A fitted model's guesses for materials that may not exist (not simulated directly).

ML-r2SCAN+rVV10 gives the (011) face of triclinic SrSeO4·5H2O (space group P-1) (from the bulk band edges) a VBM depth below vacuum of 7.4 eV.
ML-r²SCAN gives the (0001) face of hexagonal CdZn4S5 (space group P63mc) (from the bulk band edges) a VBM depth below vacuum of 6.0 eV.
ML-r²SCAN gives tetragonal Cu9Sn4F (space group P4/nmm) a formation enthalpy of -0.1 eV per atom.
ML-r2SCAN+rVV10 predicts that orthorhombic Ba2BTiS5 (space group Cmc21) (remark: without LO-TO splitting) has a highest optical phonon frequency at Γ of 818 cm^-1.
ML-r²SCAN predicts that tetragonal Ca2Au4Zn3Sn (space group P-4m2) has a B_0 of 79 GPa.
an ML model of the study of adsorption in HSE06+D4 (starting from r2SCAN's structures) gives the (112) face of orthorhombic W2NiO2 (space group Immm) a HSE06+D4 adsorption energy of oxygen of -1.3 eV.
ML-r2SCAN+U predicts that monoclinic strontium pyrosulfate (space group P21) has a predicted band gap E_g of 6.1 eV.
ML-r2SCAN+rVV10 predicts that an orthorhombic LaRh(111)/hexagonal Nb3Te4(10-10) stack (remark: this method failed a lab check) has a work of separation of 1.7 J/m2.
ML-r2SCAN+U gives Co2RuO4 (space group Imma) (at 300 K) a k_L (no isotope scattering) of 23 W/(m·K).
ML-r2SCAN+rVV10 gives melt-quenched amorphous Hf0.52Sc0.48Ox (remark: a learned potential made the glass) a density of 7.1 g/cm3.
an ML model of a dielectric-dependent hybrid with spin–orbit coupling gives BaSnO3/LaScO3 on YInO3(001) (remark: this method failed a lab check) a valence-band edge of BaSnO3 above that of LaScO3 of -0.7 eV.
ML-r2SCAN+U gives triclinic Ti4V2Co2As4O21 (space group P-1) an electron band mass of 10 m₀.
ML-r²SCAN predicts that the (110) face of tetragonal TaPd2Pt (space group I4/mmm) has a workfunction of 4.5 eV.
ML-r2SCAN+rVV10 with HSE06 band edges predicts that a film of tetragonal AgAlSe2(101) on monoclinic TaON(100) has a valence-band edge of AgAlSe2 above that of TaON of 1.8 eV.
ML-r2SCAN+rVV10 gives hexagonal SrAl2As2 (space group P63/mmc) (remark: without LO-TO splitting) a highest optical phonon frequency at Γ of 385 cm^-1.
ML-r2SCAN with HSE06 band edges gives the interface between ScPd3 and AlGaN2(10-10) (remark: this method failed a lab check) a Schottky barrier Φ_n of 1.8 eV.